Surrogate-model predictions

ML-HSE06 hybrid DFT predicts that the Si_{N}–Cu_{Si} pair in sinoite (Si2N2O) has a binding energy Eb (energy released on pairing) for Cu_{Si}′ + Si_{N}^• ⇌ (Cu_{Si}–Si_{N})^× of 4.39 eV.
surrogate HSE06 hybrid DFT gives the Ru_{Ge}–Mn_{Ge} pair in Ge a binding energy Eb (energy released on pairing) for Mn_{Ge}^× + Ru_{Ge}^• ⇌ (Mn_{Ge}–Ru_{Ge})^• of 0.94 eV.
ML-HSE06 hybrid DFT gives the Zn_{Ga}–Fe_{Ga} pair in gallium arsenide (GaAs) a binding energy Eb (energy released on pairing) for Fe_{Ga}^× + Zn_{Ga}′ ⇌ (Fe_{Ga}–Zn_{Ga})′ of 0.02 eV.
ML-estimated HSE06 hybrid DFT gives the Ge_{Al}–Ba_{Al} pair in alpha-Al2O3 (space group R-3c) a binding energy Eb (energy released on pairing) for Ba_{Al}^× + Ge_{Al}^• ⇌ (Ba_{Al}–Ge_{Al})^• of 0.51 eV.
ML-predicted HSE06 hybrid DFT predicts that the Zn_{Zr}–Cl_{O} pair in baddeleyite (ZrO2) has a binding energy Eb (energy released on pairing) for Fermi energy at the conduction band edge of 1.35 eV.
estimated HSE06 hybrid DFT gives interstitial Ni next to interstitial Ni in wurtzite ZnO (space group P63mc) a binding energy Eb (energy released on pairing) for neutral pair from neutral constituents of 0.3 eV.
ML-predicted HSE06 hybrid DFT predicts that the Li_{i}–Cr_{i} pair in cubic C (space group Fd-3m) has a binding energy Eb (energy released on pairing) for Cr_{i}^× + Li_{i}^• ⇌ (Cr_{i}–Li_{i})^• of 2.09 eV.
ML-estimated HSE06 hybrid DFT predicts that Bi on Si's site next to Sb on Si's site in 4H-SiC (space group P63mc) has a binding energy Eb (energy released on pairing) for Bi_{Si}^• + Sb_{Si}^• ⇌ (Bi_{Si}–Sb_{Si})^•• of -0.53 eV.
estimated HSE06 hybrid DFT gives the Cl_{i}–F_{O} pair in rutile TiO2 (space group P42/mnm) a binding energy Eb (energy released on pairing) for F_{O}^• + Cl_{i}^× ⇌ (F_{O}–Cl_{i})^• of 0.1 eV.
ML-HSE06 hybrid DFT gives the Ta_{Zn}–Fe_{Zn} pair in monoclinic indium gallium zinc oxide (InGaZnO4) (space group P2/m) (an ordered alloy) a binding energy Eb (energy released on pairing) for Fe_{Zn}^× + Ta_{Zn}^••• ⇌ (Fe_{Zn}–Ta_{Zn})^••• of 0.24 eV.
surrogate HSE06 hybrid DFT gives the C_{i}–Sc_{Mo} pair in 2H-MoS2 a binding energy Eb (energy released on pairing) for Sc_{Mo}′′ + C_{i}^• ⇌ (Sc_{Mo}–C_{i})′ of 1.55 eV.
ML-predicted HSE06 hybrid DFT predicts that the Cr_{i}–Sn_{In} pair in CuAu-I ordered In0.5Ga0.5As (space group P-4m2) (an ordered alloy) has a binding energy Eb (energy released on pairing) for neutral pair from neutral constituents of -0.19 eV.